melt-quenched amorphous (SnO$_2$)$_{0.598}$(BaO)$_{0.315}$(In$_2$O$_3$)$_{0.087}$ by ML-r2SCAN+rVV10 (remark: a learned potential made the glass) → formation energy -2.06 eV/atom